{"formula": "tetragonal ZrY₂Cr", "sg": "P4/mmm", "xc": "ML-r²SCAN", "root-mean-square Fermi velocity [×10⁵ m/s]": 2.98}
{"formula": "monoclinic C₃HClSe₃", "sg": "P2₁/c", "xc": "ML-r2SCAN+rVV10", "Young's modulus of elasticity [GPa]": 18.5}